These calculated values have been blurred a little, so none is exact.

Estimated φ_Bn for ZrSiSe(001) (P4/nmm) on an YN(100) (Fm-3m) substrate (remark: this method failed a lab check: a barrier's change between two metals on one substrate) (approximate r2SCAN+rVV10 with HSE06 band edges): about 0.5 eV.
The φ_Bn for Rh(001) in contact with antifluorite-structured Na2O(111), according to approximate r2SCAN+rVV10 with HSE06 band edges, is about 2.7 eV.
In approximate r2SCAN+rVV10 with HSE06 band edges, the φ_Bn associated with Pd(001) in contact with GeO2(101) (rutile type) is about 0.88 eV.
For a system consisting of TiAl on Ga2AsSb(001) (remark: this method failed a lab check: a barrier's change between two contacts on one III–V crystal; this method failed a lab check: a barrier's change between two nitrides or other such compounds on Si or Ge), the approximate r2SCAN with HSE06 band edges φ_Bn is -0.22 eV.
In the approximate r2SCAN with hybrid band edges description of amorphous Ta2O5 on GaAs (remark: a learned potential made the glass; this method failed its lab check), the electron injection barrier is about 1.11 eV.
In the approximate r2SCAN with HSE06 band edges description of Y5Sn3 on ZnO(0001) (remark: this method failed its lab check), the φ_Bn is -1.13 eV.
Approximate r2SCAN with HSE06 band edges | ErAu2 on 6H-SiC(000-1) (remark: this method failed its lab check; 4f levels left out) | φ_Bn | 1.83 eV
The predicted φ_Bn for Im-3m Fe(110) on Pnma LaCrO3(100) (remark: this method failed a lab check: a barrier's change between two metals on one substrate), using approximate r2SCAN+rVV10 with HSE06 band edges, is 1.27 eV.
This section concerns an AlGaAs2 channel with an a-Zn0.6Y0.4O1.2 dielectric (remark: a learned potential made the glass; this method failed its lab check), whose electron injection barrier in approximate r2SCAN with hybrid band edges is about -0.73 eV.
For the electron injection barrier of a 4H-SiC channel with an a-B0.5Zr0.5O1.07N0.46 dielectric (remark: a learned potential made the glass; this method failed a lab check: barrier for electrons), approximate r2SCAN with hybrid band edges yields 0.55 eV.
For the electron injection barrier for a SiGe channel with an a-Y0.8Al0.2O1.5 dielectric (remark: a learned potential made the glass; this method failed its lab check), the approximate r2SCAN with hybrid band edges value is 2.26 eV.
Approximate r2SCAN with HSE06 band edges puts the φ_Bn for a ScPd/GaAs(110) Schottky contact (remark: this method failed its lab check) at 0.7 eV.
